Please note that all values here are machine-learned estimates of the indicated method's results, not actual calculations or measurements. Some random noise has been added.

ML-predicted HSE06 binding energy (drop in energy from two distant neutral defects to one neutral pair) for a pair of adjacent defects in α-quartz SiO2 comprising one Al atom in place of a host Si atom and Al at a site normally held by Si: about 1.09 eV.
The ML-predicted r2SCAN functional places the interfacial segregation energy (energy at the preferred interface site, taking the semiconductor interior as zero) for an extra Ag atom between lattice sites at the interface of Sc2Sb (relaxed from COD 8100587) on SiGe(001) (remark: an idealized interface) at -2.32 eV.
For one Ta atom in an interstitial position at the plane of contact between amorphous La0.8Si0.2O1.6 and Si(001) (remark: an idealized interface; a learned potential made the glass), ML-predicted r2SCAN gives the segregation energy (energy change on moving the dopant from inside the semiconductor to its most stable interface site) as -0.10 eV.
Q: What is the ML-predicted r2SCAN+rVV10 interfacial work of separation (both surfaces relaxed, impurity retained by the one that binds it more strongly) for TiO2-ended SrTiO3(001) (cubic perovskite structure) coated with Ni(001), with a sheet density of 1.1e15 B atoms per cm² at the boundary (remark: this method failed a lab check: a work of adhesion's change between two substrates)? A: 2.8 J/m².
For a system consisting of an interstitial C atom at the Zr5Ge3/Si(110) interface (remark: an idealized interface), the ML-predicted r2SCAN segregation energy (dopant energy at the best interface site minus that inside the semiconductor) is -2.8 eV.
The ML-predicted r2SCAN functional places the segregation energy (dopant energy at the best interface site minus that inside the semiconductor) for the PtSn2/Si(001) interface with a single Al interstitial (remark: an idealized interface) at -2.9 eV.
ML-predicted HSE06 puts the binding energy for one S atom in place of a host O atom in the first coordination shell of the Br_O substitutional defect in Sc2O3 (remark: all defects neutral) at 0.5 eV.
The ML-predicted HSE06 prediction for the binding energy (cost of moving the two defects far apart, all species neutral) of one O atom in an interstitial position and substitutional Bi on the As site side by side in zinc-blende GaAs is about 0.23 eV.
